# Approximate values from a learned model for real and hypothetical materials (not simulated directly)

ML-r2SCAN meta-GGA predicts that the calcium iron sulfide CaFe2S4 (I41/a, No. 88) has a phonon contribution to the Helmholtz free energy (T = 600 K) of -124 meV atom⁻¹.
ML-r2SCAN meta-GGA gives the lanthanum silver fluoride LaAg2F6 (C2/m, No. 12) an E_coh of 4.27 eV/atom.
ML-r2SCAN meta-GGA gives La4RuIr2 intermetallic (C2/m, No. 12) a predicted band gap in the presence of spin-orbit coupling of 0.00 eV.
ML-r²SCAN+rVV10 gives Tl2LaSb4O12N (Pm, No. 6) a predicted Eg^dir of 1.91 eV.
ML-r2SCAN meta-GGA gives CaAgCu3 intermetallic (I4mm, No. 107) an elastic constant C12 of 61 GPa.
ML-r2SCAN meta-GGA predicts that Mn3NbO6 (P1) has a splitting between the lowest CB and the next like-spin CB of 0.25 eV.
ML-r2SCAN meta-GGA gives Be4O3S (P-43m, No. 215) a hydrostatic charge coefficient dh (absolute value) of 0.06 pC/N.
ML-r²SCAN+rVV10 gives Na2TlAsW3Se13 (P3, No. 143) an average volume per atom of 26.3 A^3/atom.
ML-r2SCAN meta-GGA gives MnNi3Al2 intermetallic (P4/mmm, No. 123) an interband imaginary permittivity ε″ at 0.5 eV of 57.
ML-r2SCAN meta-GGA predicts that Ca2AsPO7 (Cmcm, No. 63) has an elastic modulus (E) of 135 GPa.
ML-r²SCAN+rVV10 predicts that P63/mmc Zr3Al3C5(0001) on Fm-3m PtIn2(110) has a contact potential of -1.57 eV.
ML-r2SCAN meta-GGA predicts that TiNi3Al2 (P-3m1) has a minimum Drude plasma frequency over polarization directions of 3.17 eV.